Calculated results with some random noise added

* monoclinic HfO2 (space group P21/c), Zr on Hf's site next to Zr on Hf's site: approximate hybrid DFT (HSE06) acceptor ionization energy (0/-1) 5.11 eV